Surrogate-model predictions

estimated r²SCAN+rVV10 predicts that Ni3Sn4(100) grown on NbSe2(0001) has a work of separation of 1.49 J/m².